Surrogate-model predictions

With ML-predicted r2SCAN+rVV10, we obtain for SiS2(010) (Ibam) covered by AlP(100) (F-43m) a W_sep of 0.38 J/m^2.

Calculations on Cs2PbCl6(100) (Fm-3m) covered by PtCoO2(0001) (R-3m) with ML-predicted r2SCAN+rVV10 (remark: this method failed a lab check: work of separation) yield a W_sep of 0.74 J/m^2.

With ML-predicted r2SCAN+rVV10, we obtain for PtCoO2(01-12) (R-3m) covered by Zr2Ni(101) (I4/mcm) a W_sep of 4.15 J/m^2.

Calculations on LaScO3(001) (Pnma) covered by NaCl(110) (Fm-3m) with ML-predicted r2SCAN+rVV10 yield a W_sep of 1.04 J/m^2.

With ML-predicted r2SCAN+rVV10, we obtain for Ge(111) (Fd-3m) covered by Ni2B(101) (I4/mcm) (remark: this method failed a lab check: work of separation) a W_sep of 2.73 J/m^2.

Calculations on Sr3BiN(100) (Pm-3m) covered by Ta3N5(110) (Cmcm) with ML-predicted r2SCAN+rVV10 yield a W_sep of 2.02 J/m^2.

Calculations on NdSe(100) (Fm-3m) covered by WB2(10-12) (P6_3/mmc) with ML-predicted r2SCAN+rVV10 yield a W_sep of 2.1 J/m^2.

With ML-predicted r2SCAN+rVV10, we obtain for P-3c1 Mg4Ta2O9(0001) on R-3m Sr3P2O8(0001) a W_sep of 1.66 J/m^2.